Estimates from a network trained on simulations for materials that may not exist:

Crystal & Theory & Remark & Mean cationic coordination number ⟨CN⟩ \\
\hline
amorphous Ti59Te30Nb11 oxide & ML-r²SCAN+rVV10 & a learned potential made the glass & 5.1 \\